| compound | symmetry | theory | result |
|---|---|---|---|
| NbAl4 | Imma | ML-r2SCAN | interband ε2 (1.5 eV) 25.4 |
| Ti2SSi | R3m | ML-r2SCAN | width of hyperbolic range 0.000 eV |
| InWO4Cl | P-1 | ML-r2SCAN | estimated least direct gap with spin-orbit coupling 4.25 eV |
| Li5Se8 | Cm | ML-r2SCAN | highest plasma frequency 4.19 eV |